Task: estimate the ML-PBEsol+U result for Sr6Rh5O15 (space group R32) (remark: without LO-TO splitting).
Answer: top zone-centre optical mode 642 cm-1